# Values estimated by a neural network for known or invented materials

ML-r2SCAN on a learned potential's paths run on Li2SnO3 (space group P3112), Li migration by the interstitial mechanism, charge: 2, path: the easiest finished: Em = 0.40 eV
ML-r2SCAN+rVV10 on a learned potential's paths run on orthorhombic Sc2CaTe4 (space group #63), diffusion of interstitial Te, path: the easiest finished: Em = 0.26 eV
ML-r2SCAN on a learned potential's paths run on hexagonal Ru2Mn6La3Ca9 (space group #194), diffusion of interstitial La, path: the easiest finished: Em = 0.47 eV
ML-r2SCAN on a learned potential's paths run on cubic MgTi3N4 (space group #221), N vacancy diffusion, path: the easiest finished: Em = 3.67 eV
ML-r2SCAN+rVV10 on a learned potential's paths run on MgS (space group I4cm), S migration by the vacancy mechanism, charge: -2, path: the easiest finished: Em = 1.19 eV
ML-HSE06 on a learned potential's paths run on monoclinic Bi2Te4O11 (space group #15), Bi vacancy diffusion, ion charge: 3, path: the easiest finished: Em = 1.83 eV
ML-r2SCAN+rVV10 on a learned potential's paths run on trigonal hafnium(IV) selenide (space group #164), Se vacancy diffusion, ion charge: -2, path: the easiest finished: Em = 1.83 eV
ML-r2SCAN on a learned potential's paths run on triclinic Sr2Al4GeIrRhO16 (space group #2), Sr vacancy diffusion, ion charge: 3, path: the easiest finished: Em = 2.26 eV